Estimates, from a fitted model

Columns: ML-estimated electron affinity [eV]; ML-estimated band-gap energy [eV]; ML-estimated mean atomic volume [Å^3]; ML-estimated Debye temperature θ_D [kelvin]; ML-estimated formation enthalpy [eV/atom]
ZrBr4: 3.87, 3.7, 33, 127, -1.58
SiIn: 3.80, 0.57, 23, 259, 0.08
CsAg: 1.68, 2.3, 45, 94.6, 0.00
SiH6CNCl3: 1.92, 5.9, 14.7, 222, -0.66
CsGaI4: 3.06, 3.0, 46, 102, -1.05
Cs2AgBiBr1.34I4.66: 3.62, 2.0, 42, 120, -1.03
CsNa2Nd3SbP3: 1.95, 1.0, 29, 229, -1.12
CH6NSnF2.25Cl0.75: 2.66, 4.5, 11.5, 228, -0.85
PCl5: 3.97, 3.7, 28, 160, -0.75
Rb2TmTl2In: 1.95, 0.21, 36, 132, -0.31
Te0.651Zr0.279O2: 2.97, 4.1, 15.5, 270, -1.92
Sr3GeS4: 1.83, 2.7, 26, 296, -1.88
AlP3N6: 2.46, 4.9, 10.1, 857, -0.77
Be3TeSe2: 3.11, 3.2, 18.8, 400, -0.78
K5TcF9: 2.11, 3.7, 17.0, 296, -2.91
SrSe0.85Te0.15: 2.08, 3.6, 31, 248, -2.28
CsCu: 1.72, 2.4, 42, 96.6, 0.10
ISe: 4.07, 1.7, 36, 116, 0.02
Tb3B3PbS11: 3.46, 2.3, 20, 271, -1.28
CdH2C2SClN3: 3.13, 4.2, 14.4, 224, -0.12
GeS0.8O0.2: 3.91, 1.7, 21, 259, -0.49
Sr0.3Ca0.7O: 0.65, 6.3, 14.8, 550, -3.23
Sm2InAgTe5: 4.36, 0.9, 30, 181, -1.04
Na3TmI6: 1.97, 3.9, 38, 127, -1.52